Machine-learning estimates, not calculations

Compound, Symmetry, System, Method, Remark, Result
m-HfO2, -, F-La pair (F_{O}–La_{Hf}), estimated HSE06, shallow levels aren't counted, transition level above valence band (+1/0) 0.51 eV
HfZrO4, Pc, "B on Hf's site next to Sc on Zr's site, an ordered alloy", ML-predicted HSE06, shallow levels aren't counted, transition level above valence band (-3/-4) 5.39 eV
zinc blende SiGe, -, "B-H pair (B_{Si}–H_{Si}), ordered alloy structure", ML-HSE06, shallow levels aren't counted, transition level above valence band (-1/-2) 0.14 eV
wurtzite AlN, -, P-Zn pair (P_{N}–Zn_{Al}), ML-estimated HSE06, shallow levels aren't counted, transition level above valence band (+2/+1) 0.88 eV
monoclinic Ga2O3, -, Ta-Cl pair (Ta_{Ga}–Cl_{i}), ML-estimated HSE06, shallow levels aren't counted, transition level above valence band (+1/0) 3.66 eV
4H-SiC, P63mc, Ge on Si's site next to Te on Si's site, ML-estimated HSE06, shallow levels aren't counted, transition level above valence band (+2/+1) 2.3 eV
wurtzite GaN, P63mc, Y on Ga's site next to Zn on Ga's site, ML-predicted HSE06, shallow levels aren't counted, transition level above valence band (0/-1) 0.4 eV
alpha-Al2O3, R-3c, Al-Y pair (Al_{O}–Y_{Al}), surrogate HSE06, shallow levels aren't counted, transition level above valence band (+5/+3) 2.38 eV
alpha-quartz GeO2, -, vacancy-Mn pair (V_{Ge}–Mn_{i}), ML-estimated HSE06, shallow levels aren't counted, transition level above valence band (+1/0) 2.85 eV
bixbyite In2O3, Ia-3, S on O's site next to interstitial F, ML-HSE06, shallow levels aren't counted, transition level above valence band (+5/+3) 1.01 eV